formula	symmetry	system	theory	remark	result
monolayer SnS2 on Cu(110)	-	-	ML-r2SCAN+rVV10	-	work per unit area to rigidly separate the interface 4.36 J/m^2
Ca7MnN6 (calcium manganese nitride)	Pbcn, no. 60	lithium substitutional on manganese	ML-DD-RSH-CAM	further charges may be stable	(0/-1) defect level above the top of the valence band 1.24 eV
Fm-3m Na2Se(111) on P213 FeSi(100)	-	-	ML-r2SCAN+rVV10 with HSE06 band edges	-	VBM of Na2Se relative to FeSi -1.40 eV
ZrPtGe (zirconium platinum germanide)	P63mc, no. 186	-	ML-hybrid DFT (HSE06)	-	estimated band-gap energy 0.00 eV